ML estimates for known or invented materials (not first-principles results):

ML-r2SCAN+rVV10 with HSE06 band edges run on tetragonal CuIn3As2Te2 (space group P-4m2), N_Te (remark: further charges may be stable) finished: transition level above valence band (0/-1) = 0.0 eV
ML-r2SCAN with HSE06 band edges run on Ba(ClO3)2·H2O (space group C2/c), La on Ba's site (remark: further charges may be stable) finished: transition level above valence band (0/-1) = 4.9 eV
ML-r2SCAN with HSE06 band edges run on triclinic Eu3Mo4O16F (space group P-1), Mo_Eu (remark: further charges may be stable) finished: transition level above valence band (0/-1) = 3.4 eV
ML-HSE06 hybrid DFT run on tetragonal InB3P4 (space group I-42m), P_B (remark: further charges may be stable) finished: transition level above valence band (0/-1) = 1.6 eV
ML-HSE06 hybrid DFT run on BaMg2Bi2 (space group P-3m1), O on Bi's site (remark: further charges may be stable) finished: transition level above valence band (0/-1) = 1.0 eV
ML-r2SCAN with HSE06 band edges run on monoclinic IrSiS (space group P21/c), K_S (remark: further charges may be stable) finished: transition level above valence band (0/-1) = 0.7 eV
ML-HSE06 hybrid DFT run on Ba3P2 (space group P-3m1), Ba vacancy (remark: further charges may be stable) finished: transition level above valence band (0/-1) = 0.2 eV
ML-DD-RSH-CAM run on hexagonal BN (space group P63/mmc), Be_B (remark: further charges may be stable) finished: transition level above valence band (0/-1) = 1.6 eV